Formula, Space group, Case, Theory, Remark, Result
Ag4SrK2, "R-3m, no. 166", -, ML-r²SCAN+rVV10, -, modulus of rigidity 6.8 GPa
"R-3m Ba3P2O8(0001) on P-3m1 Nd2O3(01-11), fit 2", -, -, ML-r²SCAN+rVV10 with HSE06 band edges, 4f levels left out, barrier height for holes going from Ba3P2O8 to Nd2O3 -0.87 eV
Ag2Sc3Sb9, "Immm, no. 71", "pair of Ag_Sb and Sb_Ag antisite defects, charge: 0", ML-r2SCAN meta-GGA, -, energy cost of swapping two nearby atoms 0.68 eV
stack of two ZnPGe3 monolayers, -, -, ML-r²SCAN+rVV10, this method failed a lab check, energy per unit area required to separate the layers 0.359 J m⁻²
BaSr2Na3Sb2As, "Amm2, no. 38", -, ML-r²SCAN+rVV10, -, effective mass of holes 0.47 m0
Sn3Ag11AlBa3Te9S7, "Pmc21, no. 26", -, ML-HSE06 hybrid DFT, -, high-frequency dielectric constant ε∞ 7.48
KScSi2O6, R-3, -, ML-PBE0, -, static εr 7.8
Rh3Sn3Zn2Sr2Se3, "P213, no. 198", -, ML-r²SCAN+rVV10, -, ΔEf -0.83 eV atom⁻¹
"Al0.9375Ga0.0625As0.125P0.875/In0.4375Ga0.5625As0.6875P0.3125 heterojunction, coherently strained to (001)-oriented GaP", -, -, ML-HSE06 + SOC, this method failed a lab check, barrier height for holes going from Al0.9375Ga0.0625As0.125P0.875 to In0.4375Ga0.5625As0.6875P0.3125 -1.12 eV
Cs2SiC2O7, "Cc, no. 9", -, ML-r2SCAN meta-GGA, without LO-TO splitting, highest phonon wavenumber at q = 0 (without LO–TO splitting) 1552 1/cm
La4O4Se2Te, Amm2, "neutral Se vacancy, Se-rich", ML-r2SCAN meta-GGA, -, ΔEf 0.80 eV
single-layer ZrSe2 contacted by VSe2, -, -, ML-r²SCAN+rVV10, -, unrelaxed work of adhesion 0.27 J m⁻²
Hf3Te2O12, Ia-3d, (100) surface, ML-r2SCAN meta-GGA, -, surface energy per unit area 1.27 J m⁻²
single-layer α-In2Se3 (octahedral In down) contacted by Os (0001), -, -, ML-r²SCAN+rVV10 with HSE06 band edges, this method failed a lab check, n-type SBH -0.21 eV
"AlxGa1−xSb (x = 0.125)/In0.25Al0.125Ga0.625As0.5Sb0.5 heterojunction, coherently strained to (001)-oriented Al0.5625Ga0.4375Sb", -, -, ML-HSE06 + SOC, this method failed a lab check, barrier height for holes going from Al0.125Ga0.875Sb to In0.25Al0.125Ga0.625As0.5Sb0.5 0.14 eV
cubic CaS (100) grown on tetragonal BaSe3 (100), -, -, ML-r²SCAN+rVV10, this method failed a lab check, work per unit area to separate the interface into two free surfaces 0.40 J m⁻²
Be2GaGeHfN5, C2221, (101) surface, ML-r2SCAN meta-GGA, -, surface energy per unit area 1.85 J m⁻²
Y4GeRh2, "R-3m, no. 166", -, ML-r2SCAN meta-GGA, -, ΔEf -0.75 eV atom⁻¹
Y3Sc3Sb6Rh4, Fm-3m, (110) surface, an ML model of the study of adsorption in HSE06 (starting from r²SCAN's structures), -, oxygen adsorption energy calculated with the HSE06 hybrid functional -1.92 eV
"HgxCd1−xSe (x = 0.5)/Zn0.75Mg0.25S0.125Te0.875 heterojunction, coherently strained to (001)-oriented ZnTe", -, -, ML-HSE06 + SOC, this method failed a lab check, barrier height for holes going from Hg0.5Cd0.5Se to Zn0.75Mg0.25S0.125Te0.875 -0.24 eV
"In0.4375Al0.5625As0.875P0.125/AlxGa1−xAs (x = 0.75) heterojunction, coherently strained to (001)-oriented Al0.375Ga0.625As", -, -, ML-HSE06 + SOC, this method failed a lab check, barrier height for holes going from In0.4375Al0.5625As0.875P0.125 to Al0.75Ga0.25As 0.20 eV
GaLuGdBO6, "I41/a, no. 88", -, ML-HSE06 hybrid DFT, -, estimated E_gap 6.10 eV
CuCaSrO3, "Ama2, no. 40", -, ML-r²SCAN+U, -, modulus of rigidity 62 GPa
Pd4GeAg3, "P21/m, no. 11", "pair of Ge_Ag and Ag_Ge antisite defects, charge: 0", ML-r2SCAN meta-GGA, -, energy cost of swapping two nearby atoms 0.43 eV
Ce3Bi4Cr2O19, R-3, -, ML-HSE06 hybrid DFT, -, estimated E_gap 0.28 eV
(ZnO)0.55(WO3)0.33(SrO)0.12 glass, -, -, ML-r²SCAN with HSE06's shift, a learned potential made the glass; this method failed a lab check, estimated optical band gap Eg from the Tauc plot 4.10 eV
PbOsO4, "C2/m, no. 12", -, ML-r²SCAN+U and HSE06, -, static εr 31.8
Al (111) in contact with N-terminated ε-Fe2N-structured Ta2N (11−21), -, -, ML-r²SCAN+rVV10, this method failed a lab check, reversible work per unit area to separate the interface into two free surfaces 2.20 J m⁻²
Zr2Pd on a Si (110) substrate, -, -, ML-r2SCAN meta-GGA, -, areal energy density of the interface -0.37 J m⁻²
monolayer GeSe on Ni(100), -, -, ML-r²SCAN+rVV10, -, unrelaxed work of adhesion 3.47 J m⁻²
Ti3FeTe6, "R-3, no. 148", -, "ML-r²SCAN, from the Fermi surface", -, direction-averaged plasma frequency 1.80 eV
(SiO2)0.71(SrO)0.17(MgO)0.12 glass, -, -, ML-r2SCAN meta-GGA, a learned potential made the glass, ΔEf -3.01 eV atom⁻¹